Li2CaPt3 (space group P6/mmm) by ML-r²SCAN => plasma frequency 5.1 eV